These calculated values have been blurred a little, so none is exact.

Estimated E$_{b}$ for neutral pair from neutral constituents (positive = bound) for the boron-fluorine pair (B$_{\mathrm{Si}}$–F$_{\mathrm{i}}$) in zinc-blende Si$_{0.5}$Ge$_{0.5}$ (ordered alloy structure) (remark: B_Si–F_i(0) can rearrange into a lower defect; B_Si–F_i can rearrange into a lower defect; B_Si(-1) can rearrange into a lower defect; F_i can rearrange into a lower defect) (approximate hybrid DFT (HSE06)): about 1.43 eV.
We consider the scandium-zirconium pair (Sc$_{\mathrm{Hf}}$–Zr$_{\mathrm{Hf}}$) in o-hafnium oxide (Pca2$_{1}$), for which the approximate hybrid DFT (HSE06) E$_{b}$ for neutral pair from neutral constituents (positive = bound) is about 0.0 eV.
In the approximate hybrid DFT (HSE06) description of the boron-vacancy pair (B$_{\mathrm{Si}}$–V$_{\mathrm{Si}}$) in 3C-silicon carbide (F$\bar{4}$3m) (remark: B_Si–v_Si(0) can rearrange into a lower defect; B_Si–v_Si can rearrange into a lower defect; v_Si can rearrange into a lower defect), the E$_{b}$ for neutral pair from neutral constituents (positive = bound) is about 1.29 eV.
With exchange and correlation described by approximate hybrid DFT (HSE06), the E$_{b}$ for neutral pair from neutral constituents (positive = bound) for the carbon-silicon pair (C$_{\mathrm{As}}$–Si$_{\mathrm{As}}$) in cubic boron arsenide (F$\bar{4}$3m) is about -0.25 eV.
The value we adopt for the approximate hybrid DFT (HSE06) E$_{b}$ for neutral pair from neutral constituents (positive = bound) of the aluminum-carbon pair (Al$_{\mathrm{Si}}$–C$_{\mathrm{O}}$) in quartz (silica) (P3$_{2}$21) (remark: Al_Si–C_O(0) has rearranged away from the named sites) is about 2.36 eV.
Method: approximate hybrid DFT (HSE06); property: E$_{b}$ for neutral pair from neutral constituents (positive = bound); structure: the arsenic-oxygen pair (As$_{\mathrm{N}}$–O$_{\mathrm{N}}$) in gallium nitride; value: 0.19 eV.
[approximate hybrid DFT (HSE06)] The E$_{b}$ for neutral pair from neutral constituents (positive = bound) for the nitrogen-vacancy pair (N$_{\mathrm{S}}$–V$_{\mathrm{S}}$) in tungstenite (tungsten disulfide) (P6$_{3}$/mmc) is about 0.06 eV.
In the case of the chlorine-copper pair (Cl$_{\mathrm{O}}$–Cu$_{\mathrm{Zn}}$) in zinc oxide, the E$_{b}$ for neutral pair from neutral constituents (positive = bound) from approximate hybrid DFT (HSE06) is about 1.0 eV.
The approximate hybrid DFT (HSE06) number for the E$_{b}$ for neutral pair from neutral constituents (positive = bound) of the silicon-vacancy pair (Si$_{\mathrm{Ga}}$–V$_{\mathrm{P}}$) in gallium phosphide (remark: Si_Ga–v_P can rearrange into a lower defect; v_P can rearrange into a lower defect) is about 1.70 eV.
For the arsenic-fluorine pair (As$_{\mathrm{Ge}}$–F$_{\mathrm{i}}$) in germanium, the E$_{b}$ for neutral pair from neutral constituents (positive = bound) at the approximate hybrid DFT (HSE06) level of theory is about 1.4 eV.
